At ambient conditions the ML-estimated Poisson ratio of Mn4NbC4N is 0.29.
At ambient conditions the ML-estimated Poisson ratio of HfTeO is 0.25.